Output of a DFT surrogate for possibly hypothetical materials

tetragonal K2ZnTe2 in P4_2/mcm, #132 | ML-r2SCAN and r2SCAN+rVV10 | high-frequency relative permittivity 4.74
PdCu3 on InP(110) | ML-r2SCAN with HSE06 band edges (remark: this method failed a lab check) | Schottky barrier Φ_n 0.36 eV
Sb2TeS5 in Cmcm | ML-HSE06 | predicted bandgap 0.60 eV
Fm-3m Pd(100) on F-43m BeSe(100), fit 2 | ML-r2SCAN+rVV10 (remark: this method failed a lab check) | work of separation W_sep 2.06 J m⁻²
ZnO (10-10) covered by Pt3Pb | ML-r²SCAN | interface energy 0.80 J m⁻²
amorphous SiO2/HfO2 with an oxide layer of 50% Gd and 50% W | ML-r²SCAN (remark: a learned potential made the glass; this method failed a lab check; the HfO2 is largely crystalline) | ΔV_th -0.251 V
P41212 TeO2(100) on P21/m In6S7(001) | ML-r2SCAN+rVV10 with HSE06 band edges | barrier height for holes going from TeO2 to In6S7 -1.88 eV
triclinic Na4TeO5(0 1 0) slab in P-1, #2 | ML-r2SCAN+rVV10 | E_vac − E_VBM 4.67 eV
hexagonal Sr2PdNiAs2 in P-6m2, #187 | ML-PBEsol + SOC | ρ(300 K) 27.8 micro-ohm cm
monolayer ZrS2 on ZrSiTe | ML-r2SCAN+rVV10 | unrelaxed interfacial cleavage energy 0.26 J m⁻²
tetragonal KTlMg2F6 in P4/mmm, #123 | ML-HSE06 | high-frequency relative permittivity 2.48
BiNOF6 in R3 | ML-HSE06 | predicted bandgap 4.54 eV